Estimates for ideal, clean interfaces

Crystal; Functional; Remark; W_sep [J m⁻²]
tetragonal IrO2 (101)/tetragonal WSi2 (110) stack; ML-predicted r²SCAN+rVV10; -; 3.51
cubic Nb (110)/tetragonal TaBO4 (100) stack; ML-predicted r²SCAN+rVV10; this method failed a lab check: work of separation; 2.26
hexagonal Ta3AlC2 (0001)/cubic PtSn2 (111) stack; ML-predicted r²SCAN+rVV10; -; 2.7
hexagonal Hf (0001)/orthorhombic Zr3AlN (010) stack; ML-predicted r²SCAN+rVV10; -; 3.59
cubic TbHg (100)/cubic PtAl (100) stack; ML-predicted r²SCAN+rVV10; -; 3.04
orthorhombic CaCl2 (010)/rhombohedral Ba3Nb2O8 (01-12) stack; ML-predicted r²SCAN+rVV10; -; 0.98
Cmc21 MoP2(010) on Pmn21 Cu2CdSiS4(010); ML-predicted r²SCAN+rVV10; this method failed a lab check: work of separation; 0.44
Fe (110) on O-terminated PtCoO2 (0001) (delafossite type); ML-predicted r²SCAN+rVV10; this method has passed no lab check, and failed one on pairs that react; 4.05
Fm-3m Cu(100) on R-3 MgPdF6(0001); ML-predicted r²SCAN+rVV10; this method failed a lab check: work of separation; 2.75
Ag (001) on Co-terminated CoSi (111) (FeSi type); ML-predicted r²SCAN+rVV10; this method has passed no lab check, and failed one on pairs that react; 2.16
cubic ScSe (100)/cubic LaZn (111) stack; ML-predicted r²SCAN+rVV10; -; 1.05
cubic Au (100)/orthorhombic Y3Ge4 (001) stack; ML-predicted r²SCAN+rVV10; -; 2.44
monoclinic Nb2Se3 (10-1)/cubic TiPtGe (110) stack; ML-predicted r²SCAN+rVV10; this method failed a lab check: work of separation; 1.35
P42/mnm TiO2(100) on I-42d CuBSe2(101); ML-predicted r²SCAN+rVV10; -; 0.74
tetragonal TeO2 (101)/trigonal Li2ZrF6 (10-10) stack; ML-predicted r²SCAN+rVV10; -; 0.44
orthorhombic Ta3N5 (001)/tetragonal KAgO (110) stack; ML-predicted r²SCAN+rVV10; -; 1.55